Estimated by a model fitted to DFT

2H-AlN, Mg_Al-Sn_Al pair by ML-HSE06 (remark: shallow levels aren't counted) => 0/-2 ionization level above the VBM 4.96 eV
SnO (P4/nmm), La interstitial in the +3 charge state, tetragonal by ML-estimated r2SCAN => kinetic barrier to long-range diffusion 1.14 eV